Estimates, from a fitted model

# ML-estimated band gap [electronvolts]; ML-estimated compression modulus [GPa]; ML-estimated Debye temperature [K]; ML-estimated melting point T_m [K]; ML-estimated energy of formation [eV/atom]
Sn0.04Ge0.96Se (Pnma): 1.14, 34.8, 217, 840, -0.28
La₄Si₃S₅.₇Se₀.₃O₆: 3.73, 80, 333, 1700, -2.74
BaAg₀.₈₅Au₀.₁₅Sb: 0.67, 43.9, 214, 1300, -0.82
AlSb₀.₁₈As₀.₈₂: 1.79, 71, 366, 1700, -0.52
F1 H4 Li1 O2: 7.90, 23.9, 438, 500, -1.55
InP₀.₈₅As₀.₁₅ (F4̄3m, No. 216): 1.21, 66, 290, 1200, -0.35
Cd₂SiSnAs₀.₂₄P₃.₇₆ (I4̄, No. 82): 1.75, 76, 317, 1100, -0.25
Na3Sc3Sn2Se10O30: 4.48, 35.5, 302, 1000, -1.66
Br3 La3 O6 Te1: 3.68, 75, 279, 1600, -2.78
NbFeO3: 1.09, 163, 459, 1700, -2.33
Ce1 H7 Mg2 Ni1: 1.32, 65, 499, 1100, -0.43
Ba4 Cl2 Mn3 S9: 1.66, 40.7, 227, 1300, -1.67
Ba4 Ge2 O10 Pt1 (Cmce, No. 64): 2.66, 83, 314, 1800, -2.45
Cd1 Ce1 Rb1 Se3: 2.32, 26.0, 170, 1400, -1.59
GdSr₀.₃Co₀.₇O₂.₉₆₈: 1.78, 156, 427, 1900, -2.82
Ce1 Na1 Se3: 1.58, 35.2, 193, 1200, -1.55